A fitted model's guesses for real and hypothetical materials

When the (1 0 -2) facet of C14H32B2MnO18 [No. 2] (from the bulk band edges) is calculated with ML-DFT (r2SCAN), the IP is 4.92 eV.
We ran ML-hybrid DFT (HSE06) on the (0 0 1) facet of Ag2Y2SrBaS6 [No. 6] (from the bulk band edges) and found that its IP is 4.56 eV.
We ran ML-DFT (r2SCAN) on the (1 1 -1) facet of dolerophanite (Cu2O5S) (from the bulk band edges) and found that its IP is 7.16 eV.
When the (10-11) facet of BiScCN2O2 [No. 194] (from the bulk band edges) is calculated with ML-hybrid DFT (HSE06), the IP is 5.75 eV.
When the (110) surface of CaCeN2 [I41/amd] (from the bulk band edges) is calculated with ML-hybrid DFT (HSE06), the IP is 3.75 eV.
We ran ML-hybrid DFT (HSE06) on the (1 0 0) facet of inverse spinel SnZn2O4 [No. 91] (from the bulk band edges) and found that its IP is 7.21 eV.
We ran ML-hybrid DFT (HSE06) on the (1 0 0) facet of Al4SrO7 [No. 62] (from the bulk band edges) and found that its IP is 7.08 eV.
When the (0 0 1) facet of CrInO4 [No. 63] (from the bulk band edges) is calculated with ML-hybrid DFT (HSE06), the IP is 6.96 eV.
When the (011) surface of SrCo2CuBi2O9 [P212121] (from the bulk band edges) is calculated with ML-hybrid DFT (HSE06), the IP is 5.93 eV.
We ran ML-r2SCAN+rVV10 on the (100) surface of C4H16I4P2O2Sn [P21/c] (from the bulk band edges) and found that its IP is 5.56 eV.
We ran ML-r2SCAN+rVV10 on the (21-30) facet of AlNa3Cs6Sb4 [No. 194] (from the bulk band edges) and found that its IP is 2.25 eV.
When the (0 0 1) facet of CdLi2GeS2Se2 [No. 5] (from the bulk band edges) is calculated with ML-hybrid DFT (HSE06), the IP is 6.27 eV.
When the (3 1 -1) facet of NpPdCd2O6 [No. 12] (from the bulk band edges) is calculated with ML-hybrid DFT (HSE06), the IP is 6.57 eV.
When the (1 0 0) facet of Na2CsB9Se5S10 [No. 33] (from the bulk band edges) is calculated with ML-DFT (r2SCAN), the IP is 5.66 eV.
We ran ML-r2SCAN+rVV10 on the (0 0 1) facet of Cd3Tl6Te7S2 [No. 5] (from the bulk band edges) and found that its IP is 4.74 eV.
We ran ML-hybrid DFT (HSE06) on the (2 0 1) facet of AlSBr [No. 198] (from the bulk band edges) and found that its IP is 7.94 eV.